# Learned estimates of DFT results for known or invented materials

ML-r2SCAN+U run on CCoFO3 (space group P2/m, #10) (remark: without LO-TO splitting) finished: highest zone-center phonon frequency = 1584 cm-1
ML-r²SCAN run on amorphous Se94Al6 oxynitride with 18% N (remark: a learned potential made the glass) finished: formation energy = -1.34 eV/atom
ML-r²SCAN run on Mn3Pt in contact with a-ZrO2, with 7 O/nm² at the interface (remark: a learned potential made the glass; this method failed a lab check) finished: effective work function = 4.95 eV
ML-r²SCAN run on Tb3In7Cu2HgS17 (space group R3), at 300 K finished: isotopically pure lattice thermal conductivity = 0.96 W/(m K)
ML-r²SCAN run on Ca4In3Sc7Zr21 (space group Pm-3m, #221), (111) slab finished: work function = 3.36 eV
ML-r2SCAN+rVV10 with HSE06 band edges run on trigonal ZrTe2(0001)/orthorhombic Ca3VN3(010) Schottky contact, fit 2 (remark: this method failed a lab check) finished: electron barrier = 1.35 eV
an ML model of a dielectric-dependent hybrid+SOC run on β-Al0.5In0.25Ga1.25O3/β-Al0.5Ga1.5O3 on β-Al1.5In0.5O3(001) (remark: this method failed a lab check) finished: hole barrier from the first layer into the second = 0.03 eV
ML-r2SCAN with HSE06 band edges run on LaMgO6SrTa (space group Pc, #7), substitutional F on the O site (remark: further charges may be stable) finished: transition level above valence band (+1/0) = 4.96 eV
ML-r²SCAN run on ErGa3O6 (space group Pbcn, #60), T/K = 300 finished: isotopically pure lattice thermal conductivity = 4.0 W/(m K)
ML-r2SCAN+rVV10 with HSE06 band edges run on magnesium ditelluride (space group Pa-3, #205), substitutional Cl on the Te site (remark: further charges may be stable) finished: transition level above valence band (+1/0) = 0.22 eV
ML-r2SCAN+rVV10 run on amorphous Ge13Si20Te67 (remark: a learned potential made the glass) finished: Young's modulus = 18.4 GPa
an ML model of the study of a defect (r2SCAN+rVV10, against HSE06's band edges) run on AsS2 (space group P21, #4), substitutional C on the S site (remark: further charges may be stable) finished: defect's formation energy in mid-gap, under the growth that favours it = 2.84 eV
ML-r²SCAN run on Ga10N6P8Si3 (space group P1, #1) finished: shear modulus = 79 GPa
an ML model of a dielectric-dependent hybrid+SOC run on BiGaO3/KTa0.25Nb0.75O3 on PrScO3(001) (remark: this method failed a lab check) finished: hole barrier from the first layer into the second = 0.63 eV
ML-r2SCAN+rVV10 run on C4H11Br2N (space group Pnma, #62), (111) slab finished: surface energy = 0.14 J/m2
ML-r2SCAN with HSE06's shift run on amorphous Si35Ca25P21Al19 oxide (remark: a learned potential made the glass; this method failed a lab check) finished: predicted Tauc gap = 6.95 eV
ML-r²SCAN run on MgRhY (space group P-62m, #189) finished: phonon-limited resistivity at 300 K = 38.3 μΩ cm
ML-r2SCAN+rVV10 run on YSb3Se6 (space group R-3m), Sb and Y on each other's sites, charge: 0 finished: energy to exchange two nearby atoms = -0.03 eV
ML-r2SCAN with HSE06 band edges run on AsS2SbSe (space group P21, #4), S-site vacancy, growth conditions most conducive to defect formation (remark: further charges may be stable) finished: formation energy with Fermi level in mid gap = 0.91 eV
ML-r2SCAN+rVV10 with HSE06 band edges run on Pm-3n Mo3Ga(111) on P-3m1 Pr2O2Se(0001) (remark: this method failed a lab check; 4f levels left out) finished: electron barrier = 1.01 eV
ML-HSE run on ZrZnMoO6 (space group P42nm) finished: predicted band gap = 3.06 eV
ML-r²SCAN run on Ac6K3O24RuSr3Te3 (space group P21/c, #14) finished: bulk modulus = 95 GPa
ML-r²SCAN run on Ge(110)–HfMo2 interface finished: interface energy = 0.41 J/m²
ML-r2SCAN+rVV10 with HSE06 band edges run on cubic HoTl(110)/cubic BeS(110) Schottky contact (remark: this method failed a lab check; 4f levels left out) finished: electron barrier = 1.18 eV